Ga3Mg4Y2P3(11-20) in P3m1 / ML-r²SCAN+rVV10 / surface energy γ 1.06 J m-2